Estimates, from a fitted model

ML-estimated Poisson's ratio
Na3GaF6, 0.26
C<sub>2</sub>O, 0.30
N<sub>0.8</sub>Pd<sub>0.2</sub>, 0.28
SbPt<sub>2</sub>, 0.39
TiB<sub>1.92</sub>O<sub>0.05</sub>, 0.11
Ti<sub>2</sub>AlC<sub>0.67</sub>Cl<sub>0.33</sub>, 0.20
LiIn<sub>3</sub>Te<sub>2</sub>Se<sub>3</sub>, 0.27
F<sub>2</sub>, 0.27
Tb2Al2NiS7, 0.29
AgPPbO<sub>4</sub>, 0.32
YB<sub>4.275</sub>As<sub>1.425</sub>, 0.21
ZnCrCuS<sub>3</sub>, 0.31
Ba<sub>2</sub>Bi<sub>4</sub>Pd<sub>5</sub> (Cmce), 0.37
NbGa3O7 (Fm-3m), 0.31
SmCRu<sub>2</sub>N (Cmcm), 0.29
HfZrCN, 0.20